Crystal  Space group  Case  Functional  Remark  Result
ordered ScAs$_{0.75}$P$_{0.25}$  Cmmm, no. 65  -  ML-DFT-PBEsol  -  shear modulus 62 GPa
Im-3m W(110) on Fm-3m NiO(100)  -  -  ML-r2SCAN+rVV10 with HSE06 band edges  this method failed a lab check  electron barrier 2.41 eV
amorphous Tb0.9Hf0.1O1.55 on 4H-SiC  -  -  ML-r2SCAN with hybrid band edges  a learned potential made the glass; this method failed a lab check; 4f levels left out  electron barrier -0.15 eV
CuSe$_{2}$ on a CdTe(110) substrate  -  -  ML-DFT-r2SCAN  -  interface energy 0.25 J/m²
C$_{12}$N$_{4}$ScTi$_{7}$Zr$_{8}$(31$\bar{1}$) surface  C2/m, no. 12  -  ML-DFT (LDA)  -  work function 3.88 eV
magnesium germanide  Fm$\bar{3}$m, no. 225  Al substitutional on Ge, optimal growth conditions for forming the defect  ML-r2SCAN with HSE06 band edges  further charges may be stable  formation energy with Fermi level in mid gap 0.83 eV
Al4ZnSn3Ge4N12  Cmc21  -  ML-DFT-r2SCAN  -  bulk modulus 121 GPa
H$_{6}$Na$_{2}$O$_{6}$Si  R$\bar{3}$, no. 148  -  ML-DFT-r2SCAN  -  estimated band gap 5.68 eV